Estimated by a model fitted to DFT

| Crystal | Space group | System | Theory | Result |
|---|---|---|---|---|
| monoclinic ZrO2 | - | V_Zr-V_Zr complex | ML-estimated HSE06 | stabilization energy of the pair in v_Zr(-2) + v_Zr(-1) → v_Zr–v_Zr(-3) 1.4 eV |
| α-Al2O3 | - | nearest-neighbor pair of an O_i interstitial and substitutional W on the Al sublattice | ML-predicted HSE06 | energy released by the reaction W_Al(+3) + O_i(0) → W_Al–O_i(+3) 0.09 eV |
| 4H-SiC | - | nearest-neighbor pair of a W_Si substitution and Cl on the C site | estimated HSE06 | complex binding energy, Cl_C(+2) + W_Si(0) → Cl_C–W_Si(+2) 1.57 eV |
| hexagonal La2O3 | - | Se on O's site next to interstitial La | surrogate HSE06 | binding energy for all-neutral constituents 0.6 eV |
| wurtzite BeO | - | nearest-neighbour configuration of a single Cd atom replacing Be and the O_i defect | surrogate HSE06 | energy gain upon Cd_Be(+1) + O_i(+1) → Cd_Be–O_i(+2) -0.1 eV |
| CaF2 | Fm-3m | F atom occupying a Ca site paired with S in place of one F atom | ML-estimated HSE06 | binding energy of the complex formed via F_Ca(-3) + S_F(-1) → F_Ca–S_F(-4) 1.16 eV |
| rutile TiO2 | - | P_Ti-V_O complex | ML-HSE06 | energy gain upon P_Ti(-1) + v_O(+2) → P_Ti–v_O(+1) 0.63 eV |
| monoclinic HfO2 | - | As_O-V_O complex | ML-HSE06 | binding energy (positive if they attract) (As_O(-1) + v_O(+2) → As_O–v_O(+1)) 1.92 eV |